# Approximate values from a learned model for known or invented materials (not simulated directly)

[ML-hybrid DFT (HSE06)] NaCr₂Pt₃ in P3̄m1: predicted band gap = 0.00 eV
[ML-DFT (r2SCAN)] MgZn₅InNi₅Pt in P4/mmm: modulus of rigidity (G) = 50 GPa
[ML-DFT (r2SCAN)] amorphous SiO2/HfO2 with an oxide layer of 50% Nb and 50% Ti, at 3.6×10¹⁴ cations/cm² (remark: a learned potential made the glass; this method failed a lab check; the HfO2 is largely crystalline): threshold voltage shift = -0.164 V
[ML-r2SCAN+rVV10] KCrZrS4 in P2/m, at 300 K: isotopically pure lattice thermal conductivity = 3.8 W/(m K)
[ML-r2SCAN with HSE06 band edges] lithium tetrafluoroaurate in C2/c, interstitial hydrogen atom (Hᵢ) (remark: further charges may be stable): trap level Et − Ev (+1/0) = 2.36 eV
[ML-DFT (r2SCAN)] Ti2Ta2C3 in R-3m: modulus of rigidity (G) = 172 GPa
[ML-r2SCAN+rVV10] a-C₀.₅₆H₀.₁₆Si₀.₁₅N₀.₁₃ (mass density 2.214 g cm⁻³) (remark: a learned potential made the glass): formation energy = 0.08 eV/atom
[ML-r2SCAN+rVV10 with HSE06 band edges] tungsten(110) in contact with zinc oxide (112̄0): φBn = -0.21 eV
[an ML model of a dielectric-dependent hybrid + SOC] PbZr0.75Ti0.25O3/BaSnO3 on LaScO3(001) (remark: this method failed a lab check): conduction-band edge of BaSnO₃ above that of PbZr₀.₇₅Ti₀.₂₅O₃ = -1.22 eV
[ML-DFT (r2SCAN)] crystalline MoTiN₂ on an alumina substrate (remark: a learned potential made the glass; this method failed a lab check): effective work function = 3.54 eV
[ML-r2SCAN+rVV10] Nd₂TeS₂ in P3̄m1 (remark: without LO-TO splitting): maximum zone-center phonon frequency (no LO-TO splitting) = 278 cm^-1
[ML-HSE06 + SOC] AlGaAs (Al content 25%)/AlGaAs (Al content 93.75%) interface, strained to InP (001) (remark: this method failed a lab check): conduction-band edge of Al₀.₉₃₇₅Ga₀.₀₆₂₅As above that of Al₀.₂₅Ga₀.₇₅As = 0.19 eV
[ML-HSE06 on a learned potential's paths] SmGdB6O12 in P1, O migration by the vacancy mechanism, charge: -2, path: the easiest: activation barrier for hopping = 0.79 eV
[ML-r2SCAN+rVV10] ScAsSe₄ bilayer (remark: this method failed a lab check): reversible work of separation per unit interface area = 0.272 J/m2
[ML-r2SCAN+rVV10 with HSE06 band edges] YCuS₂(001)/trigonal silica(011̄1) stack, coincidence cell 2: valence-band edge of YCuS₂ above that of SiO₂ = 3.35 eV
[ML-r2SCAN with HSE06's shift] amorphous Ge2S50Te48 (remark: a learned potential made the glass; this method failed a lab check): predicted optical band gap Eg from the Tauc plot = 0.75 eV
[an ML model of a dielectric-dependent hybrid + SOC] β-Al1.25In0.5Ga0.25O3/β-Al0.75Ga1.25O3 on β-AlGaO3(001) (remark: this method failed a lab check): conduction-band edge of β-Al₀.₇₅Ga₁.₂₅O₃ above that of β-Al₁.₂₅In₀.₅Ga₀.₂₅O₃ = 0.32 eV
[ML-r2SCAN+rVV10] Ga₄SiGeO₁₀ in P1: K0 = 150 GPa
[ML-r2SCAN with hybrid band edges] Hf₀.₉Ga₀.₁O₁.₉₅/4H-SiC (remark: a learned potential made the glass; this method failed a lab check): electron barrier height = 0.83 eV
[ML-DFT (r2SCAN)] Sr₂PdSe in R3m: conduction-band effective mass = 0.46 m_e
[ML-r2SCAN+rVV10] Li(Te₂)₄ in P2/m (remark: without LO-TO splitting): maximum zone-center phonon frequency (no LO-TO splitting) = 214 cm^-1
[ML-DFT (r2SCAN)] amorphous SiO2/HfO2 with an oxide layer of 50% La and 50% Mo (remark: a learned potential made the glass; this method failed a lab check; the HfO2 is largely crystalline): threshold voltage shift = -0.442 V
[ML-hybrid DFT (HSE06)] AcSeCl in P4/nmm: ε∞ = 5.11
[ML-DFT (r2SCAN)] Li₂Tl₂Se₃S in C2: K0 = 30.6 GPa
[ML-r2SCAN+rVV10] a-Ga₂O₃-HfO₂-La₂O₃ (41.3 mol% HfO₂ and 17.5 mol% La₂O₃, balance Ga₂O₃) (remark: a learned potential made the glass): formation energy = -2.90 eV/atom
[ML-DFT (r2SCAN)] Ac₂Zr₃Al₃Ni₂ in Amm2: modulus of rigidity (G) = 37.1 GPa
[ML-DFT (r2SCAN)] TbFe₄C in P6/mmm (remark: 4f levels left out): predicted band gap = 0.00 eV
[ML-DFT (r2SCAN)] InNi on a silica substrate (remark: a learned potential made the glass): work of separation W_sep without relaxation = 0.04 J/m2
[ML-DFT (r2SCAN)] CaNb2O6 in Pnma, neutral Ca vacancy, Ca-rich: formation energy = 11.15 eV
[ML-r2SCAN+rVV10] monolayer WSe2 on Au(100): ideal work of separation (unrelaxed) = 0.70 J/m2
[ML-r2SCAN, quasi-harmonic to first order] LaB₂C in R3̄m: r²SCAN orientation-averaged coefficient of linear thermal expansion at 300 K = 6.6 ppm/°C
[ML-DFT (r2SCAN)] Nb₃InN in Cmcm (remark: without LO-TO splitting): maximum zone-center phonon frequency (no LO-TO splitting) = 583 cm^-1